Values estimated by a neural network for real and hypothetical materials (not calculations)

Cu(111) on ZrO2(001) (tetragonal zirconia structure)
functional: ML-r2SCAN+rVV10 with HSE06 band edges
n-type Schottky barrier: 1.2 eV

La(001) on PbO(001)
functional: ML-r2SCAN+rVV10 with HSE06 band edges
n-type Schottky barrier: 0.2 eV